Task: estimate the ML-r²SCAN with HSE06's shift result for non-crystalline As0.44Se0.29S0.27 (remark: a learned potential made the glass; this method failed a lab check).
Answer: estimated band gap energy by the Tauc method 1.7 eV

Task: estimate the ML-r²SCAN+rVV10 result for tetragonal Na5Zr3Se8 (I4mm).
Answer: heat of formation -1.5 eV atom⁻¹

Q: What does ML-r²SCAN+rVV10 give for orthorhombic CsCuSnSe3 (Cmcm)?
A: The estimated band gap is 0.0 eV.

Task: estimate the ML-RPBE result for the (1 1 0) face of triclinic UW2O9 (P-1).
Answer: RPBE-calculated nitrogen adsorption energy ΔE_N* 2.7 eV

Q: What does ML-DD-RSH-CAM give for a C-on-O substitution in trigonal BaGeTeO6 (P312) (remark: further charges may be stable)?
A: The trap level E_t − E_v (0/-) is 5.5 eV.

Task: estimate the ML-r²SCAN+U result for monoclinic ZnMo2O7 (P2_1).
Answer: bulk elastic modulus 20 GPa

Task: estimate the ML-r²SCAN result for Ba6S5 (C2/m).
Answer: shear modulus μ 20 GPa

Q: What does ML-HSE06+SOC give for the In0.75Al0.1875Ga0.0625As0.75Sb0.25/In0.25Al0.75As0.1875Sb0.8125 heterojunction (substrate: GaSb(001)) (remark: this method failed a lab check)?
A: The valence band discontinuity ΔE_v (positive if higher in the first layer) is -0.1 eV.

Q: What does an ML model of the study of adsorption in HSE06+D4 (starting from r²SCAN's structures) give for the (3 1 1) face of orthorhombic La3B2 (Cmmm)?
A: The N adsorption energy (HSE06+D4) is -2.7 eV.

Q: What does ML-r²SCAN+rVV10 with HSE06 band edges give for RuAl(110)/HfS2 monolayer (remark: this method failed a lab check)?
A: The n-SBH is 0.5 eV.

Task: estimate the ML-r²SCAN result for monoclinic Ca2ScAlV2O10 (C2/m).
Answer: heat of formation -3.2 eV atom⁻¹

Task: estimate the ML-r²SCAN result for CoSi3 on amorphous HfO2 (remark: a learned potential made the glass; this method failed a lab check).
Answer: effective gate work function φ_m,eff 3.8 eV

Q: What does ML-HSE give for tetragonal LaCu2In2 (P4/nmm)?
A: The estimated band gap is 0.0 eV.

Task: estimate the ML-r²SCAN+rVV10 with HSE06 band edges result for a Te-on-As substitution in monoclinic GeSi2As3 (C2/m) (in the growth limit that most favours this defect) (remark: further charges may be stable).
Answer: formation energy ΔE_f with the Fermi level at the center of the bandgap 0.8 eV

Q: What does ML-r²SCAN+rVV10 give for Cs3Ca2NpS6 (C2/m)?
A: The electron effective mass m* is 5 m₀.

Q: What does ML-r²SCAN with HSE06's shift give for amorphous La39Mg33Al28 oxide (remark: a learned potential made the glass; this method failed a lab check)?
A: The estimated band gap energy by the Tauc method is 5.4 eV.

Q: What does ML-r²SCAN on a learned potential's paths give for Na migration by the vacancy mechanism in Na2HgGeS4 (I-42m) (charge: 1, path: the easiest)?
A: The E_m is 0.4 eV.

Q: What does ML-r²SCAN+rVV10 with HSE06 band edges give for Fm-3m NaBr(110) on a Fd-3m Si(110) substrate?
A: The valence band discontinuity ΔE_v (positive if higher in the film) is -3.3 eV.

Q: What does ML-r²SCAN+rVV10 with HSE06 band edges give for a Cl-on-Se substitution in tetragonal BiAl2Se4 (P4/nnc) (remark: further charges may be stable)?
A: The trap level E_t − E_v (+/0) is 2.2 eV.

Task: estimate the ML-r²SCAN result for cubic MnCoRhZn (F-43m).
Answer: bulk elastic modulus 164 GPa

Task: estimate the ML-r²SCAN result for orthorhombic MgTcRuB2 (Pmc2_1).
Answer: bulk elastic modulus 225 GPa

Q: What does ML-r²SCAN+rVV10 give for monoclinic C5H3AgBrNO3S (C2/c)?
A: The electron effective mass m* is 4 m₀.

Task: estimate the ML-r²SCAN+rVV10 with HSE06 band edges result for P63/mmc MoTe2(0001) on Fm-3m Be2C(111).
Answer: valence band discontinuity ΔE_v (positive if higher in the film) -0.6 eV

Task: estimate the ML model of the study of adsorption in HSE06+D4 (starting from r²SCAN's structures) result for the (011) surface of Cu2PtSe4 (Imma).
Answer: HSE06-D4 adsorption energy of CO -0.9 eV